Within ML-r2SCAN, HgVTeO6 (C2/c) (at 300 K) is found to have an isotopically pure κ_ph of 3.5 W/(m K). Within ML-r2SCAN+U, Ca3Co2Si4O14 (Cm) (at 300 K) is found to have an isotopically pure κ_ph of 1.99 W/(m K). rhombohedral Ni4MoW3O12 (R-3) was studied in ML-r2SCAN+rVV10, where its r2SCAN-BTE orientationally averaged lattice thermal conductivity at 300 K in the isotopically pure limit equals 8.5 W/(m K). Ag2Sn2Ge2O9 (P2) (at 300 K) was studied in ML-r2SCAN, where its isotopically pure κ_ph equals 2.40 W/(m K). orthorhombic RbInS2 (Pna21) was studied in ML-r2SCAN, where its r2SCAN-BTE orientationally averaged lattice thermal conductivity at 300 K in the isotopically pure limit equals 0.66 W/(m K). Sr3DyRhO6 (R-3c) (at 300 K) was studied in ML-r2SCAN, where its isotopically pure κ_ph equals 5.4 W/(m K). KPdIO6 (P312) (at 300 K) was studied in ML-r2SCAN, where its isotopically pure κ_ph equals 8.3 W/(m K). Within ML-r2SCAN+rVV10, tetragonal BaSe2Te (P-421m) (at T = 300 K) is found to have an isotopically pure κ_ph of 0.97 W/(m K). orthorhombic Na2Zn3Ge3O4N4 (P2221) (temperature: 300) was studied in ML-r2SCAN, where its r2SCAN-BTE orientationally averaged lattice thermal conductivity at 300 K in the isotopically pure limit equals 10.4 W/(m K). orthorhombic RbErCdSe3 (Cmcm) (at T = 300 K) was studied in ML-r2SCAN+rVV10, where its isotopically pure κ_ph equals 1.30 W/(m K). triclinic InAl2O6 (P-1) (at T = 300 K) was studied in ML-r2SCAN+U, where its isotopically pure κ_ph equals 12.7 W/(m K). Within ML-r2SCAN, monoclinic Sr4Mg4S7O (P2) (temperature: 300) is found to have a r2SCAN-BTE orientationally averaged lattice thermal conductivity at 300 K in the isotopically pure limit of 2.15 W/(m K). pyrochlore yttrium ruthenate (at T = 300 K) was studied in ML-r2SCAN, where its isotopically pure κ_ph equals 6.2 W/(m K). Within ML-r2SCAN, Na4SiO4 (I4/m) (at 300 K) is found to have an isotopically pure κ_ph of 3.7 W/(m K). orthorhombic Zn3TeS2 (Fdd2) was studied in ML-r2SCAN+rVV10, where its r2SCAN-BTE orientationally averaged lattice thermal conductivity at 300 K in the isotopically pure limit equals 11.3 W/(m K). Within ML-r2SCAN, AgNbSe6 (Cc) (at 300 K) is found to have an isotopically pure κ_ph of 0.81 W/(m K). Within ML-r2SCAN+rVV10, rhombohedral NaBiTeSe (R3m) (temperature: 300) is found to have a r2SCAN-BTE orientationally averaged lattice thermal conductivity at 300 K in the isotopically pure limit of 1.21 W/(m K). Within ML-r2SCAN+rVV10, orthorhombic Zn4TeSe3 (Pmn21) is found to have a r2SCAN-BTE orientationally averaged lattice thermal conductivity at 300 K in the isotopically pure limit of 12.7 W/(m K). Within ML-r2SCAN, LiYSe2 (C2/m) (at 300 K) is found to have an isotopically pure κ_ph of 2.30 W/(m K). tetragonal In2WO6 (P42/mnm) was studied in ML-r2SCAN, where its r2SCAN-BTE orientationally averaged lattice thermal conductivity at 300 K in the isotopically pure limit equals 12.0 W/(m K). hexagonal NaBe2Hg2SbO7 (P63mc) was studied in ML-r2SCAN, where its r2SCAN-BTE orientationally averaged lattice thermal conductivity at 300 K in the isotopically pure limit equals 2.77 W/(m K). Within ML-r2SCAN, PbTe2 (Pa-3) (temperature: 300) is found to have a r2SCAN-BTE orientationally averaged lattice thermal conductivity at 300 K in the isotopically pure limit of 0.36 W/(m K). Within ML-r2SCAN, orthorhombic NiLu2O4 (Pnma) (at T = 300 K) is found to have an isotopically pure κ_ph of 4.9 W/(m K). Within ML-r2SCAN+rVV10, tetragonal Na2ZnGe2S6 (I4/mcm) (at T = 300 K) is found to have an isotopically pure κ_ph of 1.04 W/(m K). Within ML-r2SCAN, tetragonal CdAs2 (cadmium diarsenide) (P-4b2) (temperature: 300) is found to have a r2SCAN-BTE orientationally averaged lattice thermal conductivity at 300 K in the isotopically pure limit of 4.3 W/(m K). Within ML-r2SCAN, tetragonal Cu2CdGeS4 (copper cadmium germanium sulfide) (P-42m) is found to have a r2SCAN-BTE orientationally averaged lattice thermal conductivity at 300 K in the isotopically pure limit of 5.1 W/(m K). Within ML-r2SCAN, monoclinic C4H4N2OS (P21/c) (at T = 300 K) is found to have an isotopically pure κ_ph of 1.63 W/(m K). Within ML-r2SCAN, orthorhombic Y3Th3Si3BiO18 (Pmna) (temperature: 300) is found to have a r2SCAN-BTE orientationally averaged lattice thermal conductivity at 300 K in the isotopically pure limit of 2.11 W/(m K). NbAt4 (C2/m) (at 300 K) was studied in ML-r2SCAN+rVV10, where its isotopically pure κ_ph equals 1.18 W/(m K). orthorhombic BeCd2Se2S (Cmc21) (at T = 300 K) was studied in ML-r2SCAN+rVV10, where its isotopically pure κ_ph equals 5.0 W/(m K). Within ML-r2SCAN+rVV10, cubic HgBe3Se4 (P-43m) (at T = 300 K) is found to have an isotopically pure κ_ph of 7.3 W/(m K). Within ML-r2SCAN, rhombohedral Cu2ZnSn3S8 (R-3m) (at T = 300 K) is found to have an isotopically pure κ_ph of 4.1 W/(m K).